Estimates from a network trained on simulations for known or invented materials:

[ML-r²SCAN+rVV10 with HSE06 band edges] rhombohedral IrF₃(101̄4) on cubic Rb₂TeCl₆(100): valence offset (film less substrate) = 1.04 eV
[ML-DFT (r2SCAN)] RuSi₂Zn₂(110) surface in P4₂nm: surface energy = 1.11 J/m²
[ML-r²SCAN+rVV10] melt-quenched amorphous Zr₀.₅₂Bi₀.₄₈Ox (remark: a learned potential made the glass): formation energy = -2.62 eV/atom
[an ML model of the study of adsorption in HSE06 (starting from r²SCAN's structures)] NbBiB₃(010) surface in Cmcm: adsorption energy of COOH by HSE06 = -0.07 eV
[ML-DFT (r2SCAN)] Zr₇Ga₂CuNi₈ in P4/mmm: predicted band gap = 0.00 eV
[ML-DFT (r2SCAN)] MnAlSi₂(021) surface in Cmmm: work function = 4.47 eV
[ML-DFT (r2SCAN)] amorphous Si75Mg25 oxynitride with 66% N (remark: a learned potential made the glass): static dielectric constant = 8.7
[ML-DFT (r2SCAN)] Tl₂In in Cmmm, neutral thallium vacancy, Tl-rich conditions: defect formation energy = 0.36 eV
[ML-r²SCAN+rVV10] melt-quenched amorphous Ga₀.₅₁Si₀.₃₆W₀.₁₃Ox (remark: a learned potential made the glass): density = 4.01 g/cm³
[ML-r²SCAN+rVV10 with HSE06 band edges] tetragonal ZrO₂(100) on cubic LaAlO₃(100): valence offset (film less substrate) = -0.17 eV
[ML-DFT (r2SCAN)] Nd₂MgSnO₆(101̄1) surface in R3̄, from the bulk band edges (remark: 4f levels left out): ionization potential = 4.80 eV
[ML-DFT (r2SCAN)] Pd₄Zn₃Y in R3̄m: energy of formation = -0.66 eV per atom
[ML-r²SCAN+rVV10] RbAg3TeS7 in P21/c: mean electron mass = 1.05 electron masses
[an ML model of a dielectric-dependent hybrid with spin–orbit coupling] Sr0.5Ca0.5SnO3/PbTiO3 on SrZr0.75Ti0.25O3(001) (remark: this method failed a lab check): hole barrier from the first layer into the second = -1.81 eV
[ML-r²SCAN+rVV10] ZrZnBi₂ in P6mm: predicted band gap = 0.00 eV
[ML-r²SCAN+rVV10 with HSE06 band edges] Ag(111)/WSe₂ monolayer contact (remark: this method failed a lab check): electron barrier = 0.53 eV
[ML-DFT (r2SCAN)] Ti7CN8 in P-43m: predicted band gap = 0.00 eV
[ML-HSE06 with spin–orbit coupling] Si₁₋ₓGeₓ (x = 0.75)/Si₁₋ₓGeₓ (x = 0.28125) heterojunction, strained to Si₀.₅Ge₀.₅ (001) (remark: this method failed a lab check): electron barrier from the first layer into the second = -0.36 eV
[ML-DFT (r2SCAN)] Mg₃W electrode on a-Al₂O₃ (remark: a learned potential made the glass): unrelaxed work of separation = 1.68 J/m²
[ML-r²SCAN with HSE06 band edges] CuAl2AsS2 in I-4m2, S vacancy, in the growth that favours it most (remark: further charges may be stable): formation energy with Fermi level in mid gap = 2.48 eV
[ML-DFT (r2SCAN)] Cs2TiGeB2O8 in P1: hole mass = 10.5 m_e
[ML-r²SCAN+rVV10 with HSE06 band edges] monolayer ZrNCl on TaSe2 (remark: this method failed a lab check): electron barrier = 0.99 eV
[ML-DFT (r2SCAN)] CaAcLa₂MgAu₄ in Cmc2₁: energy of formation = -0.79 eV per atom
[ML-r²SCAN with HSE06's shift] melt-quenched amorphous Se₀.₄₂Te₀.₃₂Zr₀.₁₉As₀.₀₇ (remark: a learned potential made the glass; this method failed a lab check): predicted Tauc gap = 1.07 eV
[ML-r²SCAN+rVV10] melt-quenched amorphous Sr₀.₆₅Zn₀.₂₂La₀.₁₃Ox (remark: a learned potential made the glass): Young's modulus = 58 GPa
[ML-DFT (r2SCAN)] Ca₂HfO₄(100) surface in I4/mmm, from the bulk band edges: ionization potential = 4.86 eV
[ML-hybrid DFT (HSE06)] CaMgTiCu₂O₇ in P2₁: predicted band gap = 1.83 eV
[ML-DFT (r2SCAN)] LaGe2 in P63mc: shear modulus = 24.6 GPa
[ML-r²SCAN+rVV10] Na2CuSb in F-43m, (110) surface: ionization potential = 2.88 eV
[ML-DFT (r2SCAN)] amorphous SiO2/HfO2 with an oxide layer of 75% Na and 25% Nd (remark: a learned potential made the glass; this method failed a lab check; the HfO2 is largely crystalline): threshold shift = -1.378 V
[an ML model of the study of a defect (r²SCAN, against HSE06's band edges)] Mg₅ZnO₆ in C2/m, germanium interstitial defect (remark: further charges may be stable): defect's formation energy in mid-gap, under the growth that favours it = 7.20 eV
[ML-DFT (r2SCAN)] Ti₂Co₅Rh₄ in I4/mmm: energy of formation = -0.30 eV per atom